At the ML-r2SCAN level, amorphous Si70Ti30 oxynitride with 29% N (remark: a learned potential made the glass) shows a predicted band gap including tail states of 2.01 eV.